Surrogate-model predictions

ML-estimated HSE06 predicts that the Mn_Hf-V_O pair in monoclinic HfO2 has an energy released by the reaction Mn_Hf(-3) + v_O(0) → Mn_Hf–v_O(-3) of 0.82 eV. ML-estimated hybrid DFT (HSE06) gives B replacing Ga paired with a vanadium interstitial defect in 3C-gallium monophosphide a binding energy Eb for Fermi level at the conduction band minimum (energy cost of separating the pair) of 0.4 eV. estimated HSE06 predicts that the Sr_Zr substitutional defect adjacent to Sb substituting for Zr in monoclinic ZrO2 has a binding energy (attraction positive) for Sb_Zr(+1) + Sr_Zr(0) → Sb_Zr–Sr_Zr(+1) of 0.39 eV. ML-HSE06 predicts that an aluminum atom occupying a silicon site next to indium in place of one carbon atom in 4H-SiC has a binding energy of the neutral pair of 1.81 eV. surrogate HSE06 gives a Ta_Ga substitution beside substitutional tantalum on the gallium sublattice in In0.5Ga0.5As, with In and Ga in alternate (001) planes (the real alloy is mostly random) a binding energy (positive if they attract) (between neutral defects) of 0.32 eV. surrogate HSE06 gives Al occupying one Ge site directly beside the N_i defect in diamond-cubic Ge an energy gain upon Al_Ge(-1) + N_i(0) → Al_Ge–N_i(-1) of 0.61 eV. ML-estimated HSE06 gives F replacing an O atom paired with Fe at a Zn site in wurtzite ZnO (space group P63mc) a neutral binding energy of 0.08 eV. ML-HSE06 predicts that Nb replacing a Si atom next to a C_i interstitial in β-Si3N4 has a binding energy (Fermi level at the valence band's top) of -0.91 eV. ML-HSE06 gives Si on the Hf site beside a F_O substitution in hafnon, HfSiO4 an energy gain upon F_O(-1) + Si_Hf(-2) → F_O–Si_Hf(-3) of 0.36 eV. ML-predicted HSE06 gives Se substituting for Si paired with an interstitial Cu atom at nearest-neighbour distance in c-Si a binding energy evaluated at the valence band's top of -0.68 eV. ML-predicted HSE06 gives a complex of Ti replacing a Sn atom and the Sn vacancy in alpha-SnO a stabilization energy of the pair in Ti_Sn(0) + v_Sn(-2) + h⁺ → Ti_Sn–v_Sn(-1) of 0.21 eV. estimated HSE06 predicts that interstitial O beside Zn substituting for La in hexagonal La2O3 has a binding energy of the +2 complex of 0.68 eV. surrogate HSE06 predicts that the Hf_Sn-Si_O complex in rutile SnO2 has a binding energy (positive if they attract) (Hf_Sn(0) + Si_O(+1) → Hf_Sn–Si_O(+1)) of 0.34 eV. ML-HSE06 predicts that an interstitial Al atom and the C_Al substitutional defect side by side in alpha-Al2O3 (space group R-3c) has a binding energy in the neutral charge state of 9.74 eV. surrogate HSE06 predicts that a Na atom at an interstitial site beside a K atom at an interstitial site in monoclinic Ga2O3 has a binding energy (attraction positive) for K_i(+1) + Na_i(+1) → K_i–Na_i(+2) of -0.21 eV. ML-estimated HSE06 gives the 1NN complex of Y on the Mg sublattice with Na occupying one Mg site in rock-salt MgO a pair binding energy at total charge 0 of 0.43 eV. surrogate HSE06 predicts that a nearest-neighbor pair of an extra, interstitial H atom and an Al_Mo substitution in 2H-MoS2 (space group P63/mmc) has a Fermi-level-dependent binding energy at the conduction band's bottom of 0.81 eV. ML-estimated HSE06 gives a nearest-neighbor pair of interstitial lithium and a beryllium atom at an interstitial site in anatase TiO2 a neutral complex dissociation energy of -0.11 eV. ML-predicted HSE06 predicts that P on the O sublattice and the H interstitial on neighbouring sites in α-quartz SiO2 has a binding energy (positive if they attract) (P_O(0) + H_i(+1) → P_O–H_i(+1)) of 1.08 eV. ML-estimated HSE06 gives the nearest-neighbour configuration of Al occupying one As site and Ca on the Al sublattice in zinc-blende AlAs (space group F-43m) a pair binding energy at total charge +1 of 1.45 eV. ML-predicted HSE06 predicts that Mn on Zn's site next to Sr on In's site in crystalline InGaZnO4, with Ga and Zn ordered in rows has a pair binding energy at total charge -1 of -0.01 eV. ML-estimated HSE06 gives Sc on Zr's site next to interstitial H in ZrSiO4 (space group I41/amd) a neutral binding energy of 5.93 eV. estimated HSE06 predicts that a single Cu atom replacing Zn as a nearest neighbour of a single Cr interstitial in zinc-blende ZnS has a binding energy with pair and constituents neutral of 2.33 eV. ML-HSE06 predicts that the Fe_Zn-V_Zn pair in zinc-blende ZnTe has a binding energy (positive if they attract) (between neutral defects) of 0.31 eV. ML-predicted HSE06 predicts that a complex of vanadium at a substitutional site and an interstitial fluorine atom in C (space group Fd-3m) has a binding energy of the complex (vanadium_C^-1 + F_i^-1 → (vanadium_C–F_i)^-2, positive if bound) of 0.13 eV. ML-estimated HSE06 gives substitutional iron on the aluminum sublattice paired with substitutional lanthanum on the aluminum sublattice in wurtzite AlN a binding energy in the neutral charge state of 0.2 eV. ML-estimated HSE06 predicts that the Co_i defect and C occupying one Ga site on neighbouring sites in wurtzite GaN has a binding energy (positive if they attract) (C_Ga(+1) + Co_i(+2) → C_Ga–Co_i(+3)) of 0.39 eV. ML-predicted HSE06 gives a nearest-neighbor pair of interstitial manganese and magnesium at a germanium site in rutile GeO2 (space group P42/mnm) a binding energy (positive if they attract) (between neutral defects) of 6.12 eV. surrogate HSE06 gives Ca occupying one In site next to Se on the O sublattice in bixbyite In2O3 a fixed-charge binding energy for Ca_In(-1) + Se_O(+6) → Ca_In–Se_O(+5) of 3.14 eV. surrogate HSE06 gives a Mg atom occupying a La site beside a C_O substitution in rhombohedral LaAlO3 an equilibrium binding energy at the conduction band's bottom of -0.09 eV. ML-predicted HSE06 gives a nearest-neighbor pair of Zr substituting for B and Zn substituting for B in bulk hexagonal BN a fixed-charge binding energy (q = 0) of 1.24 eV. ML-estimated HSE06 gives Li at an interstitial site immediately neighbouring a single Li interstitial in zinc-blende GaAs a binding energy when E_F lies at the valence band's top of -0.3 eV.